Estimates for ideal, clean interfaces

Within ML-estimated r2SCAN+rVV10, cubic LaPb3(111) on a hexagonal potassium antimonide (0001) substrate (remark: this method failed a lab check: work of separation) is found to have a work per unit area to separate the interface into two free surfaces of 0.43 J/m².

ζ-Fe2N-type divanadium carbide (010) on a trigonal Ti6O(0001) substrate was studied in ML-estimated r2SCAN+rVV10, where its work per unit area to separate the interface into two free surfaces equals 5.06 J/m².